Formula  Space group  Case  Functional  Remark  Result
Ca2Y2Th2AlGe10  R-3m  -  ML-DFT-r2SCAN  -  shear modulus 42.9 GPa
ZnO  P63mc  interstitial hydrogen atom (H_i)  an ML model of the study of a defect (r2SCAN, against HSE06's band edges)  further charges may be stable  defect's formation energy in mid-gap, under the growth that favours it 0.61 eV
Mg6PdAg5  P2/m  -  ML-r2SCAN, quasi-harmonic to first order  -  mean linear thermal expansion at 300 K by r2SCAN 19.0 10⁻⁶/K
ordered Cd2TeSe0.5S2.5Mo  P-1  -  ML-r2SCAN+rVV10  -  shear modulus 16.0 GPa